- Ag0.5K0.5NbO3/PbTi0.75Sn0.25O3 heterostructure, (001) orientation, at the in-plane lattice constant of SrTiO3: an ML model of a dielectric-dependent hybrid with spin–orbit coupling (remark: this method failed a lab check) valence band offset ΔEv (positive if lower in the second layer) -0.52 eV
- YScO3/Ba0.5Sr0.5Sn0.25Ti0.75O3 heterostructure, (001) orientation, at the in-plane lattice constant of Ba0.5Sr0.5ZrO3: an ML model of a dielectric-dependent hybrid with spin–orbit coupling (remark: this method failed a lab check) valence band offset ΔEv (positive if lower in the second layer) -0.15 eV
- β-AlGaO3/β-Ga2O3 on β-In0.25Ga1.75O3(010): an ML model of a dielectric-dependent hybrid with spin–orbit coupling (remark: this method failed a lab check) valence band offset ΔEv (positive if lower in the second layer) -0.01 eV
- β-Ga1.75Al0.25O3/β-ScBiO3 heterostructure, (−201) orientation, at the in-plane lattice constant of β-Ga2O3: an ML model of a dielectric-dependent hybrid with spin–orbit coupling (remark: this method failed a lab check) valence band offset ΔEv (positive if lower in the second layer) -1.19 eV
- β-In0.25Al0.75GaO3/β-AlGaO3 heterostructure, (−201) orientation, at the in-plane lattice constant of β-Al1.25In0.25Ga0.5O3: an ML model of a dielectric-dependent hybrid with spin–orbit coupling (remark: this method failed a lab check) valence band offset ΔEv (positive if lower in the second layer) 0.29 eV
- β-In0.25Ga1.75O3/β-Al1.25Ga0.75O3 on β-Al1.25Ga0.75O3(−201): an ML model of a dielectric-dependent hybrid with spin–orbit coupling (remark: this method failed a lab check) valence band offset ΔEv (positive if lower in the second layer) 0.51 eV
- Ag0.5Na0.5NbO3/Pb0.5Sr0.5TiO3 heterostructure, (001) orientation, at the in-plane lattice constant of NaTaO3: an ML model of a dielectric-dependent hybrid with spin–orbit coupling (remark: this method failed a lab check) valence band offset ΔEv (positive if lower in the second layer) -0.42 eV
- NaTa0.5Sb0.5O3/La0.5Y0.5ScO3 on NaSbO3(001): an ML model of a dielectric-dependent hybrid with spin–orbit coupling (remark: this method failed a lab check) valence band offset ΔEv (positive if lower in the second layer) -0.87 eV
- Bi0.5Y0.5ScO3/Y0.5La0.5ScO3 heterostructure, (001) orientation, at the in-plane lattice constant of SrTiO3: an ML model of a dielectric-dependent hybrid with spin–orbit coupling (remark: this method failed a lab check) valence band offset ΔEv (positive if lower in the second layer) 1.02 eV
- PbGe0.75Ti0.25O3/NaTaO3 heterostructure, (001) orientation, at the in-plane lattice constant of SrTiO3: an ML model of a dielectric-dependent hybrid with spin–orbit coupling (remark: this method failed a lab check) valence band offset ΔEv (positive if lower in the second layer) 1.21 eV
- β-Ga1.75Al0.25O3/β-In0.5Al0.5GaO3 heterostructure, (001) orientation, at the in-plane lattice constant of β-Al0.25In0.5Ga1.25O3: an ML model of a dielectric-dependent hybrid with spin–orbit coupling (remark: this method failed a lab check) valence band offset ΔEv (positive if lower in the second layer) -0.10 eV
- Pb0.5Ba0.5SnO3/LaYO3 heterostructure, (001) orientation, at the in-plane lattice constant of SrSnO3: an ML model of a dielectric-dependent hybrid with spin–orbit coupling (remark: this method failed a lab check) valence band offset ΔEv (positive if lower in the second layer) 0.00 eV
- PbSnO3/PbZrO3 heterostructure, (001) orientation, at the in-plane lattice constant of K0.5Ag0.5NbO3: an ML model of a dielectric-dependent hybrid with spin–orbit coupling (remark: this method failed a lab check) valence band offset ΔEv (positive if lower in the second layer) -0.34 eV
- β-Al1.25Ga0.75O3/β-Ga2O3 on β-AlIn0.25Ga0.75O3(010): an ML model of a dielectric-dependent hybrid with spin–orbit coupling (remark: this method failed a lab check) valence band offset ΔEv (positive if lower in the second layer) -0.07 eV
- β-Ga2O3/β-Al0.75In0.5Ga0.75O3 on β-Al0.5In0.25Ga1.25O3(−201): an ML model of a dielectric-dependent hybrid with spin–orbit coupling (remark: this method failed a lab check) valence band offset ΔEv (positive if lower in the second layer) -0.27 eV
- PbTiO3/Pb0.5Sr0.5HfO3 heterostructure, (001) orientation, at the in-plane lattice constant of K0.5Na0.5TaO3: an ML model of a dielectric-dependent hybrid with spin–orbit coupling (remark: this method failed a lab check) valence band offset ΔEv (positive if lower in the second layer) 0.25 eV
- BaHf0.25Ti0.75O3/AgTaO3 on AgTaO3(001): an ML model of a dielectric-dependent hybrid with spin–orbit coupling (remark: this method failed a lab check) valence band offset ΔEv (positive if lower in the second layer) -0.51 eV
- β-AlGaO3/β-AlGa0.5In0.5O3 heterostructure, (010) orientation, at the in-plane lattice constant of β-In0.25Ga1.75O3: an ML model of a dielectric-dependent hybrid with spin–orbit coupling (remark: this method failed a lab check) valence band offset ΔEv (positive if lower in the second layer) 0.08 eV
- KNbO3/Pb0.5Sr0.5TiO3 heterostructure, (001) orientation, at the in-plane lattice constant of BiScO3: an ML model of a dielectric-dependent hybrid with spin–orbit coupling (remark: this method failed a lab check) valence band offset ΔEv (positive if lower in the second layer) -0.69 eV
- La0.5Bi0.5InO3/K0.5Ag0.5Ta0.25Nb0.75O3 on KTa0.25Nb0.75O3(001): an ML model of a dielectric-dependent hybrid with spin–orbit coupling (remark: this method failed a lab check) valence band offset ΔEv (positive if lower in the second layer) 0.45 eV
- PbHf0.75Zr0.25O3/Pb0.5Ba0.5TiO3 heterostructure, (001) orientation, at the in-plane lattice constant of SrHfO3: an ML model of a dielectric-dependent hybrid with spin–orbit coupling (remark: this method failed a lab check) valence band offset ΔEv (positive if lower in the second layer) 0.08 eV
- Ca0.5Ba0.5ZrO3/La0.5Bi0.5In0.5Y0.5O3 heterostructure, (001) orientation, at the in-plane lattice constant of BaZrO3: an ML model of a dielectric-dependent hybrid with spin–orbit coupling (remark: this method failed a lab check) valence band offset ΔEv (positive if lower in the second layer) -1.01 eV
- BiYO3/PbSnO3 heterostructure, (001) orientation, at the in-plane lattice constant of SrTiO3: an ML model of a dielectric-dependent hybrid with spin–orbit coupling (remark: this method failed a lab check) valence band offset ΔEv (positive if lower in the second layer) 0.59 eV
- PbHf0.5Sn0.5O3/PbZr0.5Ti0.5O3 on LaScO3(001): an ML model of a dielectric-dependent hybrid with spin–orbit coupling (remark: this method failed a lab check) valence band offset ΔEv (positive if lower in the second layer) -0.25 eV